# ML estimates (not first-principles results)

Formula; Space group; System; Functional; Remark; Result
Cu (111)/HfSe2 monolayer contact; -; -; ML-r²SCAN+rVV10 with HSE06 band edges; this method failed a lab check; ΦBn 0.17 eV
AgFe5O8; P4_332, cubic; -; ML-hybrid DFT (HSE06); -; estimated bandgap 2.41 eV
S77Ta13In6Te4 glass; -; -; ML-r²SCAN+rVV10; a learned potential made the glass; ρ 3.68 g cm⁻³
YN2; I4/mmm, tetragonal; -; ML-DFT (r2SCAN); without LO-TO splitting; highest Γ-point phonon frequency 1724 cm-1
La2O3-PbO-SnO2 glass (molar ratio 66.7:18.3:15); -; -; ML-DFT (r2SCAN); a learned potential made the glass; total dielectric constant (electronic + ionic) 24.9
Y2Ge9; Pmmn; neutral Y vacancy, Y-rich; ML-DFT (r2SCAN); -; E_f 3.64 eV
HfAl7Cu3Mo4; P6_3/mmc, hexagonal; -; ML-DFT (r2SCAN); -; plasma energy 2.48 eV
Tm6Sc2Cd2Ge9O3; Amm2, orthorhombic; (100) facet; ML-DFT (r2SCAN); -; electron work function 3.74 eV
CdSeSO5; P-1, triclinic; (011) facet, from the bulk band edges; ML-DFT (r2SCAN); -; valence band maximum below the vacuum level 7.60 eV
TeAs4PS4; P-31m, trigonal; (2-1-13) facet, from the bulk band edges; ML-r²SCAN+rVV10; -; valence band maximum below the vacuum level 5.20 eV
TlTaPbO6; C2/m; -; ML-DFT (r2SCAN); without LO-TO splitting; highest Γ-point phonon frequency 738 cm-1
Rb2LuScS4; P-3m1, trigonal; (10-14) facet, from the bulk band edges; ML-r²SCAN+rVV10; -; valence band maximum below the vacuum level 4.64 eV
crystalline TaWN2 on amorphous ZrO2; -; -; ML-DFT (r2SCAN); "a learned potential made the glass; this method failed a lab check"; effective gate work function φm,eff 4.40 eV
TiMnCo2; Fm-3m, cubic; -; ML-DFT (r2SCAN); -; formation energy per atom -0.35 eV/atom
BaCu2O2; I4_1/amd, tetragonal; Pm at the Ba position (Pm_Ba), at the defect's most favorable μ limit; ML-r²SCAN with HSE06 band edges; further charges may be stable; ΔHf (EF = E_VBM + Eg/2) 1.38 eV
SrFe3O(AsO4)3; P21/m; -; ML-hybrid DFT (HSE06); -; estimated bandgap 3.46 eV
Sr2InRuO6; C2/m, monoclinic; -; ML-r²SCANh; without LO-TO splitting; highest Γ-point phonon frequency 775 cm-1
bilayer Sr2FeO3Br; -; -; ML-r²SCAN+rVV10; this method failed a lab check; W_sep 0.324 J/m2
amorphous SiO2/HfO2 stack with an oxide layer whose cations are 75% vanadium and 25% tin; -; -; ML-DFT (r2SCAN); "a learned potential made the glass; this method failed a lab check; the HfO2 is largely crystalline"; gate threshold voltage shift -0.178 V
NiTi on amorphous HfO2 with 4.5 O/nm² between them; -; -; ML-DFT (r2SCAN); a learned potential made the glass; work of adhesion Wad for rigid separation 3.81 J/m2
GdCrSi; P-4; -; ML-DFT (PBEsol); -; electrical resistivity at 300 K 132 μΩ-cm
NbAl3–ZnO (000-1) interface; -; -; ML-DFT (r2SCAN); -; interfacial energy γ -3.30 J/m2
ZrPd4RhAu3; P6/mmm, hexagonal; -; ML-DFT (r2SCAN); -; formation energy per atom -0.32 eV/atom
Ra4SrSi5O15; R-3m, rhombohedral; (12-35) facet; ML-DFT (r2SCAN); -; γ_surf 0.81 J/m2